# Properties predicted by machine learning for known or invented materials

With ML-r2SCAN+rVV10 and r2SCAN, we obtain for BaLi2SnTe3S (C2/c) a strongest infrared line of 339 cm-1. Calculations on Pb2PdF6 (Cmce) with ML-r²SCAN yield a strongest infrared line of 365 cm-1. Calculations on TiTe3S8 (Ia-3) with ML-r²SCAN yield a strongest infrared line of 134 cm-1. With ML-r²SCAN, we obtain for Sn3SrMg4F16 (Cm) a strongest infrared line of 367 cm-1. Calculations on potassium borohydride (P42/nmc) with ML-r²SCAN yield a strongest infrared line of 2114 cm-1. Calculations on Ba2PdTeO6 (C2/m) with ML-r²SCAN yield a strongest infrared line of 564 cm-1. Calculations on zinc hexafluorozirconate (R-3) with ML-r2SCAN+U and HSE06 yield a strongest infrared line of 502 cm-1. Calculations on CsYMo2O8 (P2/c) with ML-r2SCAN and HSE06 yield a strongest infrared line of 717 cm-1. Calculations on K3MnH5 (I4/mcm) with ML-r2SCAN and HSE06 yield a strongest infrared line of 651 cm-1. With ML-r²SCAN, we obtain for Ge(SeO3)2 (P21/c) a strongest infrared line of 656 cm-1. Calculations on NaNbOBr4 (C2) with ML-r2SCAN+rVV10 and r2SCAN yield a strongest infrared line of 707 cm-1. With ML-r²SCAN, we obtain for Ca2YSbO6 (P21/c) a strongest infrared line of 428 cm-1.